orthorhombic SrGd$_{2}$O$_{4}$(001)/monoclinic Nb$_{2}$O$_{5}$(001)
functional: ML-r2SCAN+rVV10 with HSE06 band edges
remark: 4f levels left out
valence offset (film less substrate): 0.83 eV

hexagonal WN(10$\bar{1}$2)/cubic KHgF$_{3}$(100) interface
functional: ML-r2SCAN+rVV10 with HSE06 band edges
remark: this method failed a lab check
electron barrier: -0.07 eV

Fr$_{2}$NaScBr$_{6}$ (P$\bar{1}$, #2)
functional: ML-r2SCAN+rVV10
mean electron mass: 3.9 m_e

CH3CuS3 (Pna21)
functional: ML-r2SCAN and r2SCAN+rVV10
electronic permittivity: 4.75

TmGaS$_{3}$ (Pnma, #62)
functional: ML-r²SCAN
energy of formation: -1.60 eV/atom

MnAlSi (P3, #143)
functional: ML-r²SCAN
electronic permittivity: 23.9

Ca$_{2}$Rh$_{4}$In$_{3}$ (Cmce, #64)
functional: ML-r²SCAN
shear modulus: 37.0 GPa

non-crystalline Hf$_{0.79}$Zn$_{0.15}$Sc$_{0.06}$O$_{x}$N$_{y}$ (N/(N+O) = 0.14)
functional: ML-r²SCAN
remark: a learned potential made the glass
static dielectric constant: 20.5

NaCd$_{3}$InHg$_{3}$Te$_{4}$S$_{4}$ (Pnma, #62), (201) surface plane, from the bulk band edges
functional: ML-HSE06
ionization energy: 5.71 eV

Sr$_{4}$Li$_{5}$Pd$_{10}$F$_{5}$ (R$\bar{3}$m, #166)
functional: ML-r²SCAN
predicted band gap: 0.00 eV

HfAl$_{3}$ on top of c-BN(110)
functional: ML-r²SCAN
interface energy: 3.26 J/m²

Y2SnS5 (Pbam), Mn on Sn's site, in the growth that favours it most
functional: ML-r2SCAN with HSE06 band edges
remark: further charges may be stable
formation energy with Fermi level in mid gap: 0.61 eV

YPt$_{9}$Zn$_{2}$ (P4/mmm, #123)
functional: ML-r²SCAN
energy of formation: -0.59 eV/atom

HfIr$_{3}$ on top of Ga$_{2}$AsP(110)
functional: ML-r²SCAN
interface energy: 0.60 J/m²

Fe$_{5}$Ga$_{4}$Mo (P4/mmm, #123)
functional: ML-r²SCAN
bulk modulus: 143 GPa

Si22H18CuEr2N2O18 (P-1)
functional: ML-r2SCAN+rVV10
shear modulus: 16.6 GPa

La$_{3}$SbO$_{3}$ (C2/m, #12)
functional: ML-r²SCAN
electronic permittivity: 8.1

MnSb$_{2}$ (I4/mcm, #140), (111) surface plane
functional: ML-r²SCAN
work function: 4.38 eV

CaAgZn (Ima2, #46), (141) surface plane
functional: ML-r²SCAN
surface energy: 0.84 J/m2

antiperovskite PtCu$_{3}$N
functional: ML-r²SCAN
bulk modulus: 199 GPa

non-crystalline Ti$_{0.45}$Ga$_{0.45}$Ta$_{0.1}$O$_{1.825}$
functional: ML-r2SCAN with HSE06's shift
remark: a learned potential made the glass; this method failed a lab check
predicted Tauc gap: 4.27 eV

Mg$_{2}$TaO$_{6}$ (P$\bar{3}$, #147)
functional: ML-r2SCAN+U
predicted band gap: 2.54 eV

Sr2Ti3O8 (C2/m)
functional: ML-r²SCAN
mean electron mass: 2.72 m_e

PbBPO$_{5}$ (P3$_{1}$21, #152)
functional: ML-r2SCANh
static permittivity: 16.9